Estimates, from a fitted model

NbC2's ML-estimated Young's modulus is 376 GPa. Here, Ni2NbB4 has an ML-estimated Young modulus of 398 GPa.